{"compound": "monolayer MoS2 on VS2", "method": "ML-r2SCAN+rVV10", "work of separation without relaxation [J/m²]": 0.3}
{"compound": "Sr4RuO6", "space_group": "Cmme", "method": "ML-PBEsol+U", "remark": "without LO-TO splitting", "maximum zone-center phonon frequency (no LO-TO splitting) [cm^-1]": 629}
{"compound": "rhenium dinitride", "space_group": "Pa-3", "method": "ML-DFT-HSE06", "predicted Eg [eV]": 0.0}
{"compound": "Sr2NaAl2Ge2", "space_group": "Immm", "method": "ML-DFT-r2SCAN", "predicted Eg [eV]": 0.0}
{"compound": "(201)-oriented Fe5CoGa2 surface", "space_group": "Pbam", "method": "ML-DFT-r2SCAN", "surface energy σ [J/m²]": 2.0}
{"compound": "C3H10I3NS3Pb", "space_group": "C2", "method": "ML-r2SCAN+rVV10", "predicted Eg [eV]": 2.1}
{"compound": "Cu on β-Ga2O3(001)", "method": "ML-DFT-r2SCAN", "interfacial energy γ [J/m²]": 1.9}
{"compound": "CaCd2MoN4", "space_group": "Pmn21", "method": "ML-DFT-r2SCAN", "ε(0)": 13}
{"compound": "Zr2TiS6O24", "space_group": "I-4m2", "method": "ML-r2SCAN+rVV10", "G [GPa]": 36}
{"compound": "Ta3Au8W", "space_group": "P3m1", "method": "ML-DFT-r2SCAN", "intraband plasma frequency [eV]": 3.4}
{"compound": "K4SnCl6", "space_group": "R-3c", "method": "ML-DFT-HSE06", "predicted Eg [eV]": 4.4}
{"compound": "cubic CdS(110)/hexagonal GaN(11-20) interface", "method": "ML-r2SCAN+rVV10", "remark": "this method failed a lab check", "work of interfacial separation [J/m²]": 0.9}
{"compound": "Pr3AlH", "space_group": "Pm-3m", "method": "ML-DFT-r2SCAN", "ΔEf [eV per atom]": -0.4}
{"compound": "CHCsN2", "space_group": "P2_12_12_1", "method": "ML-r2SCAN and r2SCAN+rVV10", "ε(0)": 6.2}
{"compound": "amorphous Al2O3-Nb2O5 (30 mol% Nb2O5, balance Al2O3)", "method": "ML-r2SCAN+rVV10", "remark": "a learned potential made the glass", "density [g/cc]": 3.8}
{"compound": "LiCdFeF6", "space_group": "P-31c", "method": "ML-DFT-HSE06", "predicted Eg [eV]": 5.1}